Estimates, from a fitted model

Columns: ML-estimated lattice constant c [Å]; ML-estimated formation energy [eV/atom]
Fe4Ga9YSi6 [P42/nmc]: 8.9 -0.30
Be2Nd2GeO7 [P-421m]: 4.82 -3.2
SrNaSF [P4/nmm]: 11.1 -2.7
PdNbBaO6 [P-31c]: 6.8 -2.1
Cr10NdP2 [I4/mmm]: 7.2 -0.32
Sr6EuCl2F12 [P-6]: 6.3 -4.0
Li3Ca0.23Sr0.77MnN3 [R-3]: 11.0 -0.74
Sr2S3 [I41md]: 10.5 -1.9